Neural-network predictions for possibly hypothetical materials (not calculations).

Task: estimate the ML-r²SCAN result for Ru2P on AlN(0001).
Answer: interface energy per unit area 2.15 J/m²

Task: estimate the ML-r²SCAN result for the TaNi3/BeTe (001) metal-semiconductor junction.
Answer: interface energy per unit area 1.42 J/m²

Task: estimate the ML-r²SCAN result for the TaSn2/InP (001) metal-semiconductor junction.
Answer: interface energy per unit area 0.75 J/m²

Q: What does ML-r²SCAN give for MoN on β-Ga2O3(010)?
A: The interface energy per unit area is -2.35 J/m².

Q: What does ML-r²SCAN give for the Tl/Cd2SeTe (001) metal-semiconductor junction?
A: The interface energy per unit area is 0.16 J/m².

Task: estimate the ML-r²SCAN result for the MoNi3/O-terminated diamond (110) metal-semiconductor junction.
Answer: interface energy per unit area 0.85 J/m²

Q: What does ML-r²SCAN give for the NiAs/SiGe (110) metal-semiconductor junction?
A: The interface energy per unit area is 0.73 J/m².

Q: What does ML-r²SCAN give for YNi3 on AlGaAs2(001)?
A: The interface energy per unit area is -0.23 J/m².

Q: What does ML-r²SCAN give for the V/InGaAs2 (001) metal-semiconductor junction?
A: The interface energy per unit area is 0.11 J/m².

Q: What does ML-r²SCAN give for the Pt3Pb/InAlAs2 (110) metal-semiconductor junction?
A: The interface energy per unit area is -0.44 J/m².

Task: estimate the ML-r²SCAN result for Ni4B3 on BAs(001).
Answer: interface energy per unit area 1.37 J/m²

Task: estimate the ML-r²SCAN result for the ZrRu/AlAs (001) metal-semiconductor junction.
Answer: interface energy per unit area 0.93 J/m²

Task: estimate the ML-r²SCAN result for the Lu3Si5/3C-SiC (001) metal-semiconductor junction.
Answer: interface energy per unit area 1.72 J/m²

Q: What does ML-r²SCAN give for the ZrPt3/diamond (111) metal-semiconductor junction?
A: The interface energy per unit area is 3.90 J/m².

Task: estimate the ML-r²SCAN result for the VNi2/AlGaN2 (0001) metal-semiconductor junction.
Answer: interface energy per unit area 1.87 J/m²

Q: What does ML-r²SCAN give for the MoNi3/InGaAs2 (110) metal-semiconductor junction?
A: The interface energy per unit area is 0.86 J/m².